| compound | symmetry | case | theory | remark | result |
|---|---|---|---|---|---|
| Be5Zn15Te12Se8 | I-42m | temperature: 300 | ML-DFT (r2SCAN) | - | mean κ_lat at room temperature with no phonon–isotope scattering (r2SCAN phonon BTE) 9.8 W/m-K |
| cubic Y2O3 | Ia-3, No. 206 | titanium at the yttrium position | ML-hybrid DFT (HSE06) | further charges may be stable | (+1/0) donor level above the valence band 3.75 eV |
| amorphous Sb30Ga9Ge61 | - | - | ML-r2SCAN+D3 | a learned potential made the glass | estimated E_gap (excl. tail states) 1.22 eV |
| orthorhombic Rb2CuAs | Cmcm, No. 63 | - | ML-DFT (r2SCAN) | - | estimated Eg 1.28 eV |
| monoclinic Ag2RhF6 | P21/c, No. 14 | - | ML-DFT (r2SCAN) | - | E_form -1.51 eV per atom |
| Pt3Sn(111)/1L antimonene junction | - | - | ML-r2SCAN+rVV10 | - | rigid work of separation 1.66 J/m2 |
| (10-12)-oriented hexagonal ordered Zr0.5Ti0.5C surface | P63/mmc, No. 194 | - | ML-DFT (r2SCAN) | - | γ_surf 2.36 J/m2 |
| trigonal SrZnOSe | P3m1, No. 156 | - | ML-DFT (r2SCAN) | - | effective mass of electrons 0.214 m₀ |